Estimated by a model fitted to DFT

Within ML-r²SCAN+rVV10, P41212 Ti5Si4(001)/I4/mmm OsAl2(001) (remark: this method failed a lab check: work of separation) is found to have a work per unit area to separate the interface into two free surfaces of 3 J/m².
Within ML-r²SCAN+rVV10, Pm-3m YbHg(100)/P42/mcm AgTaF6(110) (remark: this method failed a lab check: work of separation) is found to have a work per unit area to separate the interface into two free surfaces of 2.19 J/m².
Within ML-r²SCAN+rVV10, Fm-3m TiN(100)/Fdd2 Sr3As4(110) (remark: this method failed a lab check: work of separation) is found to have a work per unit area to separate the interface into two free surfaces of 0.77 J/m².
Within ML-r²SCAN+rVV10, Pnma Ir2Si(001)/Pmmn RuB2(110) is found to have a work per unit area to separate the interface into two free surfaces of 4.42 J/m².
I4/mmm HfH2(101)/Pnma PtSi(011) was studied in ML-r²SCAN+rVV10, where its work per unit area to separate the interface into two free surfaces equals 2.55 J/m².
I-4 Ni3P(110)/C2/c Cu6Sn5(001) was studied in ML-r²SCAN+rVV10, where its work per unit area to separate the interface into two free surfaces equals 2.2 J/m².
Within ML-r²SCAN+rVV10, Im-3m Nb(100)/P-6m2 MoP(10-11) is found to have a work per unit area to separate the interface into two free surfaces of 4.3 J/m².
I4/mcm Zr2Si(001)/Pm-3n V3Si(100) was studied in ML-r²SCAN+rVV10, where its work per unit area to separate the interface into two free surfaces equals 4.29 J/m².
Within ML-r²SCAN+rVV10, P63/mmc Ti2AlC(0001)/P-4m2 AlGaAs2(100) [zincblende (110)] (remark: this method failed a lab check: work of separation) is found to have a work per unit area to separate the interface into two free surfaces of 3.03 J/m².
Within ML-r²SCAN+rVV10, Fm-3m Cu(110)/Pbca HfO2(010) (remark: this method failed a lab check: work of separation) is found to have a work per unit area to separate the interface into two free surfaces of 1.42 J/m².
Within ML-r²SCAN+rVV10, R-3m PdCoO2(01-15)/R-3 ZnGeO3(0001) (remark: this method failed a lab check: work of separation) is found to have a work per unit area to separate the interface into two free surfaces of 1.17 J/m².
Within ML-r²SCAN+rVV10, P4/mmm TiAl(001)/P-3m1 MgI2(0001) (remark: this method failed a lab check: work of separation) is found to have a work per unit area to separate the interface into two free surfaces of 0.42 J/m².